* NaZn2Sn2Cl8F in P-62m: ML-r2SCAN meta-GGA largest longitudinal piezoelectric charge coefficient 12.3 pC/N
* monoclinic perovskite BiO3Sc, point defect Cl_O, in the growth that favours it most: ML-r2SCAN with HSE06 band edges (remark: further charges may be stable) formation energy at the VBM for charge state +1 -0.25 eV
* AcLu2O4 in Pnma: ML-r2SCAN+U ε″ (interband, 0.5 eV) 6.9
* Co6UY12 in Im-3: ML-r2SCAN meta-GGA cohesive energy of the solid 4.41 eV atom⁻¹
* Au2Ga2SrZn2 in R-3m: ML-r2SCAN meta-GGA ε″ (interband, 2 eV) 13.5
* AlAsMg3P4 in Pnma: ML-r2SCAN meta-GGA r2SCAN band gap without spin-orbit coupling 1.15 eV
* ZnSc2S4 in I-4: ML-r2SCAN+rVV10 widest gap in the phonon density of states 8 cm⁻¹
* BrCl5O2S2 in Pc: ML-r2SCAN+U+rVV10 Young's modulus 11.7 GPa
* AlTiZr14 in P4/mmm: ML-r2SCAN meta-GGA average elastic wave velocity vm 2.59 km/s
* Sr2Cu2CaF12 in P-1: ML-r2SCAN+U and HSE06 vibrational part of the static dielectric constant 6.5
* AsCdLi7O11Sn2 in P21/m: ML-r2SCAN meta-GGA Δn 0.062
* AlLaMoPd in P-3m1: ML-r2SCAN meta-GGA ε″ (interband, 1.5 eV) 25.1